Estimated by a model fitted to DFT

{"compound": "InBi (001) grown on AlN (10-10)", "method": "ML-r2SCAN+rVV10", "remark": "this method failed a lab check: work of separation", "work of separation [J/m^2]": 0.74}
{"compound": "Pt3Ge (211) grown on Mg2Sn (111)", "method": "ML-r2SCAN+rVV10", "remark": "this method failed a lab check: work of separation", "work of separation [J/m^2]": 2.31}
{"compound": "N-terminated MoN (11−20) covered by Ta (110)", "method": "ML-r2SCAN+rVV10", "remark": "this method has passed no lab check, and failed one on pairs that react", "work of separation [J/m^2]": 4.31}
{"compound": "MoC (10−10) covered by TiAl (101)", "method": "ML-r2SCAN+rVV10", "remark": "this method has passed no lab check, and failed one on pairs that react", "work of separation [J/m^2]": 4.8}